# Predictions of a model fitted to DFT for materials that may not exist (not simulated directly)

With ML-HSE06 hybrid DFT, we obtain for Na<sub>2</sub>Mo<sub>2</sub>O<sub>7</sub> (C2/m) an electronic part of the relative permittivity (ε<sub>el</sub>) of 2.9.
With ML-r2SCAN+rVV10, we obtain for perovskite YScO<sub>3</sub>(001) deposited on benitoite-type BaTiSi<sub>3</sub>O<sub>9</sub>(11-20) (remark: this method failed a lab check) a work of separation per unit area of 1.8 J m-2.
With ML-r2SCAN+rVV10, we obtain for Rb<sub>3</sub>K<sub>5</sub>Cl<sub>8</sub> (Pmc2<sub>1</sub>) an electron effective mass of 0.5 m_0.
Calculations on amorphous silver-indium-sulfur (10 at.% Ag, 9 at.% In and 81 at.% S) with ML-r2SCAN+rVV10 (remark: a learned potential made the glass) yield a mass per unit volume of 3.2 g/cm3.
With ML-r2SCAN+rVV10, we obtain for the (1 0 -1) surface plane of SrSe<sub>4</sub> (P2<sub>1</sub>/m) a valence band maximum below the vacuum level of 4.9 eV.
With ML-r2SCAN+rVV10, we obtain for anti-CdI2-structured Nb<sub>2</sub>C(0001) covered by CuAu(101) (remark: this method failed a lab check) an interface separation energy of 4.0 J m-2.
With ML-HSE06 hybrid DFT, we obtain for K<sub>2</sub>Al<sub>5</sub>Tl<sub>3</sub>Si<sub>15</sub>O<sub>40</sub> (P-1) an electronic part of the relative permittivity (ε<sub>el</sub>) of 2.4.
With ML-r2SCAN+rVV10, we obtain for amorphous nickel-copper-silicon-hydrogen (41 at.% Ni, 14 at.% Cu, 18 at.% Si and 27 at.% H, density 2.438 g/cm³) (remark: a learned potential made the glass) a formation energy per atom (E<sub>form</sub>) of 0.0 eV per atom.